Machine-learning estimates for materials that may not exist:

* YScCu2Sn2 (No. 156): ML-r²SCAN (remark: probably metallic, and in good metals electrons carry most of the heat) minimum lattice thermal conductivity 0.81 W/(m K)